crystal & space group & system & theory & remark & result \\
\hline
glassy Si–Te–Se (20 at.% Si, 21 at.% Te and 59 at.% Se) & - & - & an ML model of a learned potential & - & density ρ 3.89 g cm⁻³ \\
tetragonal MgN$_2$Sr$_2$ & I4/mmm & neutral V$_\text{N}$ center, N-rich & ML-DFT-r2SCAN & - & energy of formation 1.79 eV \\
glassy Mg$_{0.31}$Sn$_{0.31}$In$_{0.29}$W$_{0.09}$O$_x$ & - & - & ML-r2SCAN with HSE06's shift & a learned potential made the glass; this method failed a lab check & estimated Tauc gap 3.24 eV \\
Zr2MoC3 & P-3m1 & - & ML-DFT (LDA) & - & estimated bandgap energy 0.00 eV \\
TaPd$_3$/CdS(000$\bar{1}$) Schottky junction & - & - & ML-DFT-r2SCAN & - & interface energy 0.75 J/m^2 \\
monoclinic TlSm(PSe$_4$)$_2$·H$_2$Se & P2$_1$/c & (110) face, from the bulk band edges & ML-DFT-HSE06 & 4f levels left out & ionization potential 6.06 eV \\
monoclinic AgS$_4$Sn$_2$Y & P2/m & - & ML-HSEsol & - & high-frequency relative permittivity 10.3 \\
hexagonal Cl$_{12}$Rb$_5$V$_3$ & P$\bar{6}$2m & - & ML-DFT-HSE06 & - & estimated bandgap energy 0.00 eV \\